# Values estimated by a neural network for known or invented materials

monoclinic AlGeBr5 (Cc, no. 9)
functional: ML-r²SCAN+rVV10
hole effective mass mh*: 2.12 m0